{"formula": "In0.5Al0.5P/In0.5625Ga0.4375As0.25P0.75 on ZnSe(001)", "xc": "ML-HSE06+SOC", "remark": "this method failed a lab check", "hole barrier from the first layer into the second [eV]": -0.52}
{"formula": "In0.625Al0.375As0.5Sb0.5/In0.4375Ga0.5625As0.25Sb0.75 on GaSb(001)", "xc": "ML-HSE06+SOC", "remark": "this method failed a lab check", "hole barrier from the first layer into the second [eV]": -0.34}
{"formula": "AlSb0.875As0.125/GaSb0.9375As0.0625 heterojunction, pseudomorphic on InP(001)", "xc": "ML-HSE06+SOC", "remark": "this method failed a lab check", "hole barrier from the first layer into the second [eV]": -0.51}
{"formula": "In0.5625Ga0.4375As0.5P0.5/GaAs0.8125Sb0.1875 on GaAs(001)", "xc": "ML-HSE06+SOC", "remark": "this method failed a lab check", "hole barrier from the first layer into the second [eV]": -0.38}
{"formula": "In0.4375Ga0.5625As/Al0.0625Ga0.9375As0.5625Sb0.4375 on GaAs0.375Sb0.625(001)", "xc": "ML-HSE06+SOC", "remark": "this method failed a lab check", "hole barrier from the first layer into the second [eV]": -0.28}
{"formula": "Mg0.5Hg0.5Te/In0.5Al0.25Ga0.25Sb heterojunction, pseudomorphic on InSb(001)", "xc": "ML-HSE06+SOC", "remark": "this method failed a lab check", "hole barrier from the first layer into the second [eV]": -0.66}
{"formula": "In0.0625Ga0.9375As0.6875Sb0.3125/Al0.9375In0.0625As heterojunction, pseudomorphic on In0.05Ga0.95As(001)", "xc": "ML-HSE06+SOC", "remark": "this method failed a lab check", "hole barrier from the first layer into the second [eV]": 1.01}
{"formula": "Al0.9375In0.0625P/Ga0.6875In0.3125P heterojunction, pseudomorphic on GaAs(001)", "xc": "ML-HSE06+SOC", "remark": "this method failed a lab check", "hole barrier from the first layer into the second [eV]": -0.45}